ML estimates for possibly hypothetical materials (not simulated directly):

hexagonal Na₆MnS₄ (101̄0) (P6₃mc, no. 186), from the bulk band edges / ML-r2SCAN+rVV10 / ionization potential (IP) 3.20 eV
triclinic C₁₃H₁₁FO₄ (0 1 1) (P1̄, no. 2), from the bulk band edges / ML-r²SCAN / ionization potential (IP) 5.78 eV
hexagonal AlTaO₄ (101̄0) (P6₁, no. 169), from the bulk band edges / ML-HSE / ionization potential (IP) 9.32 eV
orthorhombic Sr₃GaSb₃ (1 0 0) (Cmce, no. 64), from the bulk band edges / ML-HSE / ionization potential (IP) 3.84 eV
monoclinic Rb₃SmP₂S₈ (0 0 1) (P2₁, no. 4), from the bulk band edges / ML-r2SCAN+rVV10 (remark: 4f levels left out) / ionization potential (IP) 4.65 eV
TeGe7P12 (R-3), (10-11) surface, from the bulk band edges / ML-HSE / ionization potential (IP) 5.20 eV
tetragonal YAgMo₂O₈ (1 0 0) (I4̄m2, no. 119), from the bulk band edges / ML-r²SCAN / ionization potential (IP) 6.88 eV
Dy4Al4O11F2 (C2/c), (001) surface, from the bulk band edges / ML-r²SCAN (remark: 4f levels left out) / ionization potential (IP) 6.88 eV
K3Ta3Si2O13 (P-62m), (21-30) surface, from the bulk band edges / ML-r²SCAN / ionization potential (IP) 7.25 eV
hexagonal BaMgGa₃SbS₈ (101̄2) (P6₃/mmc, no. 194), from the bulk band edges / ML-r2SCAN+rVV10 / ionization potential (IP) 5.91 eV
monoclinic Tm₇ScO₁₂ (2 1 1̄) (C2/c, no. 15), from the bulk band edges / ML-r²SCAN (remark: 4f levels left out) / ionization potential (IP) 6.33 eV
rhombohedral MgZn₄Se₅ (112̄0) (R3m, no. 160), from the bulk band edges / ML-HSE / ionization potential (IP) 6.29 eV
monoclinic AlZrO₄ (0 1 0) (C2/m, no. 12), from the bulk band edges / ML-r²SCAN / ionization potential (IP) 6.35 eV
monoclinic Be₂V₃O₉ (0 0 1) (P2₁, no. 4), from the bulk band edges / ML-r²SCAN / ionization potential (IP) 6.84 eV
Ni4P6N12S (I-43m), (100) surface, from the bulk band edges / ML-HSE / ionization potential (IP) 7.30 eV
orthorhombic CsFeO₄ (1 1 0) (Pnma, no. 62), from the bulk band edges / ML-HSE / ionization potential (IP) 7.02 eV
PrZnSbO (P4/nmm), (001) surface, from the bulk band edges / ML-r²SCAN (remark: 4f levels left out) / ionization potential (IP) 4.68 eV
monoclinic BaPbS₂ (0 1 0) (P2₁/c, no. 14), from the bulk band edges / ML-r2SCAN+rVV10 / ionization potential (IP) 4.32 eV
rhombohedral Au₃TaTe₃S (112̄0) (R3m, no. 160), from the bulk band edges / ML-r2SCAN+rVV10 / ionization potential (IP) 4.57 eV
orthorhombic SrGe₂F₁₁ (2 1 0) (Ima2, no. 46), from the bulk band edges / ML-r²SCAN / ionization potential (IP) 9.98 eV
Na2K4Fe2O5 (C2/m), (11-1) surface, from the bulk band edges / ML-r2SCAN+U / ionization potential (IP) 2.34 eV
cubic Na₃OF (1 1 0) (Pm3̄m, no. 221), from the bulk band edges / ML-r²SCAN / ionization potential (IP) 2.52 eV
monoclinic Ba₂MoO₄ (0 1 1) (P2₁/c, no. 14), from the bulk band edges / ML-r2SCAN+U / ionization potential (IP) 2.46 eV
triclinic Be₄ZnIn₆Ga₂Te₁₃ (0 1 0) (P1̄, no. 2), from the bulk band edges / ML-r2SCAN+rVV10 / ionization potential (IP) 4.81 eV
monoclinic MoP₅O₁₅ (1 0 1̄) (P2₁/m, no. 11), from the bulk band edges / ML-HSE / ionization potential (IP) 9.03 eV
tetragonal CeGeO₄ (1 0 0) (I4₁/amd, no. 141), from the bulk band edges / ML-r²SCAN / ionization potential (IP) 7.69 eV
monoclinic ZrSe₂Te (1 0 1̄) (P2₁/m, no. 11), from the bulk band edges / ML-HSE / ionization potential (IP) 5.16 eV
triclinic Sr₂UO₂(PO₄)₂ (0 1 1̄) (P1̄, no. 2), from the bulk band edges / ML-r²SCAN / ionization potential (IP) 7.40 eV
orthorhombic TePS (1 0 0) (Pbcn, no. 60), from the bulk band edges / ML-r2SCAN+rVV10 / ionization potential (IP) 5.09 eV
orthorhombic Bi₂HfS₅ (1 0 0) (Pnma, no. 62), from the bulk band edges / ML-r2SCAN+rVV10 / ionization potential (IP) 5.65 eV
triclinic Cs₂Rb₂RuO₄ (0 1 0) (P1̄, no. 2), from the bulk band edges / ML-r²SCAN / ionization potential (IP) 1.86 eV
triclinic W₃Se₂S₁₄ (0 1 0) (P1, no. 1), from the bulk band edges / ML-r2SCAN+rVV10 / ionization potential (IP) 5.49 eV